Estimated by a model fitted to DFT

With ML-r2SCAN+rVV10, we obtain for LaOCl(001) covered by LaS(100) (remark: this method failed a lab check: work of separation) a work of separation of 0.9 J/m².
Calculations on Zn(0001) covered by LaPd3(111) with ML-r2SCAN+rVV10 yield a work of separation of 2.1 J/m².
Calculations on MnS(100) covered by Al(100) with ML-r2SCAN+rVV10 (remark: this method failed a lab check: work of separation) yield a work of separation of 0.8 J/m².
With ML-r2SCAN+rVV10, we obtain for IrF3(01-12) covered by Sr3P2O8(01-12) a work of separation of 1.5 J/m².
With ML-r2SCAN+rVV10, we obtain for NdSb(100) covered by TbAs(100) a work of separation of 1 J/m².
With ML-r2SCAN+rVV10, we obtain for P63/mmc Dy(10-10) on P-6m2 WC(10-11) a work of separation of 3.6 J/m².
Calculations on MgMoN2(10-10) covered by ThIr5(10-10) with ML-r2SCAN+rVV10 (remark: this method failed a lab check: work of separation) yield a work of separation of 2.6 J/m².
Calculations on SiGe(110) covered by Zr5Ge3(10-10) with ML-r2SCAN+rVV10 (remark: this method failed a lab check: work of separation) yield a work of separation of 3.3 J/m².
Calculations on Sc5Si3(10-10) covered by TmIn3(110) with ML-r2SCAN+rVV10 yield a work of separation of 2.4 J/m².
Calculations on Pd3S(110) covered by CoSi(100) with ML-r2SCAN+rVV10 yield a work of separation of 3.3 J/m².
With ML-r2SCAN+rVV10, we obtain for Os(0001) on Zr-ended ZrB2(0001) (aluminium diboride structure) (remark: this method has passed no lab check, and failed one on pairs that react) a work of separation of 5.6 J/m².
With ML-r2SCAN+rVV10, we obtain for SrSn(001) covered by V2GaC(0001) a work of separation of 2.1 J/m².
With ML-r2SCAN+rVV10, we obtain for Ac(111) covered by Ti2Se(100) a work of separation of 2.1 J/m².
With ML-r2SCAN+rVV10, we obtain for HoMg(110) covered by Nb3Au(100) a work of separation of 3 J/m².
Calculations on P63/mcm Ta5N6(0001) on Pnma PdGe(101) with ML-r2SCAN+rVV10 yield a work of separation of 2.8 J/m².
Calculations on the Ru(0001)–TaN-terminated ε-Fe2N-structured Ta2N(−12−11) interface with ML-r2SCAN+rVV10 (remark: this method has passed no lab check, and failed one on pairs that react) yield a work of separation of 5 J/m².
With ML-r2SCAN+rVV10, we obtain for YCu5(10-10) covered by Ni3S2(10-11) a work of separation of 2.6 J/m².
With ML-r2SCAN+rVV10, we obtain for I4/mcm Zr2Ni(110) on Cmcm Zr3AlN(021) a work of separation of 3.5 J/m².
With ML-r2SCAN+rVV10, we obtain for LaOF(001) covered by Ir(100) (remark: this method failed a lab check: work of separation) a work of separation of 1 J/m².
With ML-r2SCAN+rVV10, we obtain for MgAl2C2(0001) covered by CuBSe2(110) a work of separation of 0.6 J/m².
With ML-r2SCAN+rVV10, we obtain for PdGa(111) covered by W2C(101) a work of separation of 3.7 J/m².
With ML-r2SCAN+rVV10, we obtain for InSb(100) covered by NiSb2(101) (remark: this method failed a lab check: work of separation) a work of separation of 1 J/m².
With ML-r2SCAN+rVV10, we obtain for La2O2Se(0001) covered by PtIn2(111) (remark: this method failed a lab check: work of separation) a work of separation of 0.7 J/m².
With ML-r2SCAN+rVV10, we obtain for Fm-3m BaF2(110) on Cc Cu2SnS3(010) a work of separation of 0.6 J/m².